Predictions of a model fitted to DFT for real and hypothetical materials (not first-principles results)

We ran ML-hybrid DFT (HSE06) on NaK3Cu2F8 (P-3m1) and found that its estimated energy band gap is 4.11 eV.

We ran ML-hybrid DFT (HSE06) on Rb3SnPa2O6 (C2/m) and found that its estimated energy band gap is 0.03 eV.

When Ag3Se2 (R32) is calculated with ML-hybrid DFT (HSE06), the estimated energy band gap is 0.00 eV.

When Rb12La4S2Cl6O (R-3c) is calculated with ML-hybrid DFT (HSE06), the estimated energy band gap is 0.00 eV.